Estimates for ideal, clean interfaces

Compound  Method  Remark  Result
C11b TaNi2(001) deposited on orthorhombic Ag2SiO3(001)  surrogate r2SCAN+rVV10  this method failed a lab check: work of separation  work of separation (WoS) 2.9 J/m²
NiAl(110) coating on WO3(001)  surrogate r2SCAN+rVV10  this method failed a lab check: a work of adhesion's change between two substrates  interfacial cleavage energy 1.2 J/m²
Nb(110) on Pd2Si(10−11) (Fe2P structure)  surrogate r2SCAN+rVV10  this method has passed no lab check, and failed one on pairs that react  interfacial cleavage energy 3.5 J/m²
tetragonal Pd4Se(001) deposited on tetragonal TiH2(112)  surrogate r2SCAN+rVV10  -  work of separation (WoS) 3.3 J/m²
face-centered cubic Pt(111) deposited on NaCl-type TmN(100)  surrogate r2SCAN+rVV10  this method failed a lab check: work of separation  work of separation (WoS) 2.7 J/m²
Pmmm KAuO2(011) on Pmc21 ScAlN2(010) [wurtzite (10-10)]  surrogate r2SCAN+rVV10  -  work of separation (WoS) 1 J/m²
P63/mmc Cr2AlC(0001) on P63/mmc Sr(0001)  surrogate r2SCAN+rVV10  -  work of separation (WoS) 2.2 J/m²
CsCl-type ErMg(111) deposited on hexagonal TaS2(0001)  surrogate r2SCAN+rVV10  -  work of separation (WoS) 3 J/m²
orthorhombic ZrGe2(010) deposited on cubic LaNi2(111)  surrogate r2SCAN+rVV10  -  work of separation (WoS) 2.8 J/m²
P63/mmc PdTe(10-11) on Pmmn RuB2(100)  surrogate r2SCAN+rVV10  -  work of separation (WoS) 2.5 J/m²
hexagonal TaB2(10-11) deposited on tetragonal CoGa3(111)  surrogate r2SCAN+rVV10  -  work of separation (WoS) 2.2 J/m²
cubic CoAl(110) deposited on orthorhombic Ag2GeS3(100)  surrogate r2SCAN+rVV10  this method failed a lab check: work of separation  work of separation (WoS) 1.6 J/m²
cubic YZn(100) deposited on tetragonal WSi2(001)  surrogate r2SCAN+rVV10  -  work of separation (WoS) 3.8 J/m²